According to ML-hybrid DFT (HSE06), CsDySeS (space group R3m, rhombohedral) (remark: 4f levels left out) has an estimated energy gap of 2.70 eV.

According to ML-hybrid DFT (HSE06), Ba₃NpPu₂O₉ (space group P3̄m1, trigonal) has an estimated energy gap of 2.38 eV.

According to ML-DD-RSH-CAM with spin-orbit coupling, Bi₃InSn₆O₁₈ (space group P3, trigonal) has an estimated energy gap of 3.64 eV.

According to ML-hybrid DFT (HSE06), K3MnH5 (space group I4/mcm) has an estimated energy gap of 4.19 eV.

According to ML-hybrid DFT (HSE06), Sr3SI8 (space group P-1) has an estimated energy gap of 2.58 eV.

At the ML-hybrid DFT (HSE06) level, C₂₂H₂₄Cl₂N₂O₄ (space group P1̄, triclinic) shows an estimated energy gap of 3.93 eV.

At the ML-hybrid DFT (HSE06) level, Sc12As3PO24 (space group I4/mmm) shows an estimated energy gap of 4.34 eV.

At the ML-DD-r²SCANH with spin-orbit coupling level, CdBe₃Te₄ (space group C2, monoclinic) shows an estimated energy gap of 2.78 eV.

According to ML-hybrid DFT (HSE06), Sr₃Ca₃Ga₂Ni₄AgO₁₇ (space group P1, triclinic) has an estimated energy gap of 0.33 eV.

At the ML-hybrid DFT (HSE06) level, KSrAlAgTe₃ (space group R3̄m, rhombohedral) shows an estimated energy gap of 1.59 eV.

According to ML-hybrid DFT (HSE06), Mo6IrB3 (space group Pmmm) has an estimated energy gap of 0.00 eV.

According to ML-hybrid DFT (HSE06), K₃Cu₃Th₂S₇ (space group Cmcm, orthorhombic) has an estimated energy gap of 2.34 eV.

According to ML-hybrid DFT (HSE06), LaInTi2Sb2O12 (space group P312) has an estimated energy gap of 4.51 eV.

At the ML-hybrid DFT (HSE06) level, Y₂H₄Se (space group R3̄m, rhombohedral) shows an estimated energy gap of 1.86 eV.

According to ML-evGW0, SrCuTiSe₃ (space group Cmcm, orthorhombic) has an estimated energy gap of 0.87 eV.

According to ML-hybrid DFT (HSE06), VPS₄ (space group C2/m, monoclinic) has an estimated energy gap of 1.60 eV.